# Properties predicted by machine learning for known or invented materials

| Compound | Symmetry | Theory | Static relative permittivity |
|---|---|---|---|
| K3Na2Ca5P5 | P-1 | ML-r2SCAN and HSE06 | 12.0 |